Surrogate-model predictions

With ML-estimated HSE06, we obtain for the nearest-neighbour pair of an extra Fe atom between lattice sites and the Ta-on-Hf substitution in HfO2 (Pca21) a charge-neutral pair binding energy of 0.45 eV.